Sr(111) on Al2O3(100) (β-gallia structure) by ML-r2SCAN+rVV10 (remark: this method failed a lab check) → work of separation 0.48 J m⁻²
Zn(0001)/Mg-terminated cubic perovskite-type KMgF3(001) interface by ML-r2SCAN+rVV10 (remark: this method failed a lab check) → work of separation 0.36 J m⁻²
Cr(110)/cubic perovskite-type KTaO3(110) interface by ML-r2SCAN+rVV10 (remark: this method failed a lab check) → work of separation 1.86 J m⁻²
Zn(0001)/Al-terminated 211 MAX-type Ti2AlN(0001) interface by ML-r2SCAN+rVV10 (remark: this method failed a lab check) → work of separation 1.67 J m⁻²